ML-r2SCAN gives the largely disordered IrLu/a-HfO2 interface (remark: a learned potential made the glass; this method failed a lab check) an effective work function of 3.6 eV.
ML-r²SCAN on a learned potential's paths gives O migration by the vacancy mechanism in Ru7PtO16 [Immm] (path: the easiest) a migration barrier of 1.7 eV.
ML-r²SCAN with HSE06 band edges predicts that Hf5Si3/ZnO(0001) (remark: this method failed a lab check) has an electron barrier of -0.8 eV.
ML-r²SCAN+rVV10 with HSE06 band edges predicts that Re(0001) on KCl(001) (rock salt structure) has an electron barrier of 2.8 eV.
ML-r2SCAN predicts that the (0001) surface of hexagonal Ti3ZnB4 [P-6m2, no. 187] has a surface energy of 1.9 J/m².
ML-r²SCAN+rVV10 gives Ge–Sb–P–Te glass (37 at.% Ge, 23 at.% Sb, 5 at.% P and 35 at.% Te) (remark: a learned potential made the glass) a density of 5.6 g/cm³.
ML-r2SCAN predicts that rhombohedral Er5Mg9Sc6Al35 [R-3c, no. 167] (remark: 4f levels left out) has a predicted band gap of 0.0 eV.
ML-r2SCAN predicts that tetragonal Ra2Y8MgO6 [I41/amd, no. 141] has a shear modulus of 32 GPa.
ML-PBEsol gives monoclinic WMo4Al [C2/m, no. 12] a phonon-limited resistivity at 300 K of 25 μΩ cm.
ML-HSE06 gives AuS [I41/amd] a predicted band gap of 1.0 eV.
ML-r²SCAN+rVV10 gives the (110) surface of monoclinic BaAc2La2Be2SnS10 [Cc, no. 9] an ionization energy of 5.1 eV.
ML-r²SCAN+rVV10 predicts that Ge–Si–As glass (28 at.% Ge, 29 at.% Si and 43 at.% As) (remark: a learned potential made the glass) has a formation energy of 0.0 eV/atom.